Machine-learning estimates, not calculations

[ML-r2SCAN+rVV10] body-centered cubic Li(100)/tetragonal BaMoO4(112) stack (remark: this method failed a lab check: work of separation): work of separation = 1.16 J/m²
[ML-r2SCAN+rVV10] orthorhombic HfSi2(010)/cubic C(110) stack (remark: this method failed a lab check: work of separation): work of separation = 4.48 J/m²